Approximate values: calculated results with some random noise added.

Approximate PBE0 | the Zn_Al–La_Al complex in sapphire (Al2O3) (remark: La_Al–Zn_Al(+3) may not be converged; the host may rearrange around La_Al–Zn_Al(+2); the host may rearrange around La_Al–Zn_Al(+3)) | transition level above valence band (+3/+2) | about -0.43 eV
With the approximate r2SCAN meta-GGA functional, the segregation energy (from the interior of Al0.25Ga0.75N) for Fe in place of Al or Ga at the interface of Al0.25Ga0.75N on GaN(0001) (2.85×10¹⁴ per cm²) works out to about 0.02 eV.
The table lists the approximate r2SCAN meta-GGA migration barrier (in all three dimensions) for vacancy-assisted diffusion of substitutional vanadium on Ti sites in TiN as 3.07 eV.
Turning to La hopping between interstitial positions in In2O3 (Ia-3, bixbyite, q=+3), the approximate HSE06 hybrid DFT migration barrier (in all three dimensions) amounts to about 1.99 eV.
Approximate r2SCAN+rVV10 with HSE06 band edges electron barrier from the lower sheet into the upper for 1L-BiOBr/1L-GaS: about -1.3 eV.
Note on 1L-arsenene/1L-SnSb2Te4 (remark: this method failed a lab check: barrier for holes): hole barrier from the lower sheet into the upper with approximate r2SCAN+rVV10 with HSE06 band edges is about 0.4 eV.
